ML-r²SCAN predicts that K2AcH2PdF7 [#3] (remark: without LO-TO splitting) has a highest phonon wavenumber at q = 0 (without LO–TO splitting) of 2693 cm-1.
ML-HSE06 gives MgAg3F6 [#14] an estimated VBM–CBM gap of 1.72 eV.
ML-r²SCAN predicts that the Ni–Tm antisite pair in Tm2Ni12As7 [P-6, No. 174] (charge: 0) has a total energy change on exchanging the positions of two nearby atoms of 2.49 eV.
ML-r2SCAN+rVV10 gives amorphous Al91Nb9 oxide (remark: a learned potential made the glass) a Young's modulus of elasticity of 158 GPa.
ML-r2SCAN with HSE06's shift predicts that amorphous La53Ta47 oxide (remark: a learned potential made the glass; this method failed a lab check) has an estimated Tauc bandgap E_g of 5.11 eV.
ML-r2SCAN+D3 gives amorphous As29Ge11S60 (remark: a learned potential made the glass) a ΔE_f of -0.14 eV atom⁻¹.
ML-r²SCAN predicts that La4RuPt [C2/c] has a B_0 of 40.7 GPa.
ML-HSE06 with spin-orbit coupling where it matters, over all directions predicts that InGa2As3 [#44] (carriers: electrons) has a m_e* of 0.056 m0.